| Formula | Symmetry | Theory | Remark | ω$_{max}$(Γ) [cm-1] |
|---|---|---|---|---|
| Ba3MgIrO6 | C2/c | ML-DFT-r2SCAN | without LO-TO splitting | 614 |
| Te$_{2}$S$_{4}$ | Cmc2$_{1}$ | ML-r²SCAN+rVV10 | without LO-TO splitting | 417 |
| K$_{2}$NiTiO$_{4}$ | P2/c | ML-r²SCAN+U | without LO-TO splitting | 673 |
| Ca$_{3}$Mo$_{21}$PdPt$_{7}$ | P4/mmm | ML-DFT-r2SCAN | without LO-TO splitting | 301 |
| CdGeSb4Rh4Se15 | Ibca | ML-r²SCAN+rVV10 | without LO-TO splitting | 257 |
| BiZn | Pm$\bar{3}$m | ML-DFT-r2SCAN | without LO-TO splitting | 117 |
| Ni2TiSi2O8 | P21/c | ML-PBEsol+U | without LO-TO splitting | 1043 |
| Zn$_{7}$FeGe$_{4}$O$_{12}$ | C2 | ML-DFT-r2SCAN | without LO-TO splitting | 721 |
| USnO4 | I41/amd | ML-r²SCAN+U | without LO-TO splitting | 659 |
| Gd$_{2}$Fe$_{2}$BiSbS$_{6}$ | Cmcm | ML-r²SCAN+rVV10 | without LO-TO splitting | 357 |
| Mg(SCN)$_{2}$·4H$_{2}$O | P3$_{2}$21 | ML-r²SCAN+rVV10 | without LO-TO splitting | 3710 |
| Ge$_{2}$OSe | Pm | ML-r²SCAN+rVV10 | without LO-TO splitting | 559 |
| Ni$_{2}$PbGeO$_{6}$ | R3 | ML-r²SCAN+U | without LO-TO splitting | 646 |
| SrAl2O4 | Cccm | ML-r²SCAN+rVV10 | without LO-TO splitting | 920 |
| Dy2Se3 | Ia-3 | ML-DFT-r2SCAN | without LO-TO splitting | 202 |
| Y(HCO2)3 | R-3c | ML-r²SCAN+rVV10 | without LO-TO splitting | 3107 |
| TlCoPuS$_{3}$ | Cmcm | ML-DFT-r2SCAN | without LO-TO splitting | 323 |
| K$_{3}$Rb$_{2}$Ca$_{3}$AgCl$_{12}$ | P2$_{1}$/c | ML-r²SCAN+rVV10 | without LO-TO splitting | 273 |
| Zr$_{4}$Ti$_{6}$C$_{3}$N$_{2}$ | R$\bar{3}$m | ML-DFT-r2SCAN | without LO-TO splitting | 649 |
| Mg$_{30}$FeNbO$_{32}$ | P4/mmm | ML-r²SCAN+U | without LO-TO splitting | 662 |
| Al$_{4}$Tl$_{2}$GeSb$_{2}$Pb$_{3}$S$_{16}$ | P2$_{1}$ | ML-r²SCAN+rVV10 | without LO-TO splitting | 500 |
| Sc2Nb7Si5 | I4/mcm | ML-DFT-r2SCAN | without LO-TO splitting | 437 |
| platinum(II) oxide (PtO) | Pnma | ML-DFT-r2SCAN | without LO-TO splitting | 626 |
| Ta$_{2}$Te$_{3}$ | P6$_{3}$22 | ML-DFT-r2SCAN | without LO-TO splitting | 211 |